# Neural-network predictions for known or invented materials (not calculations)

monolayer WSSe (S side down) contacted by Al (111) by ML-r2SCAN+rVV10 with HSE06 band edges (remark: this method failed a lab check) -> Schottky barrier to the conduction band 0.4 eV
monolayer WS$_2$ contacted by IrO$_2$ (110) by ML-r2SCAN+rVV10 with HSE06 band edges (remark: this method failed a lab check) -> Schottky barrier to the conduction band 1.6 eV
monolayer arsenene contacted by NiAl (110) by ML-r2SCAN+rVV10 with HSE06 band edges (remark: this method failed a lab check) -> Schottky barrier to the conduction band 0.7 eV
monolayer HfSe$_2$ contacted by VN (100) by ML-r2SCAN+rVV10 with HSE06 band edges (remark: this method failed a lab check) -> Schottky barrier to the conduction band 0.2 eV